Rough figures, taken from calculations and perturbed at random

{"formula": "4H-SiC", "sg": "P63mc", "case": "Al on Si's site next to a vacancy of Si", "xc": "approximate HSE06", "remark": "Al_Si–v_Si(+1) can rearrange into a lower defect; Al_Si–v_Si(0) can rearrange into a lower defect; Al_Si–v_Si can rearrange into a lower defect; at or just beyond a band edge in HSE06", "trap level Et − Ev (0/+1) [eV]": -0.14}
{"formula": "hexagonal lanthanum(III) oxide", "sg": "#164", "case": "V_O", "xc": "approximate HSE06", "trap level Et − Ev (0/+1) [eV]": 3.86}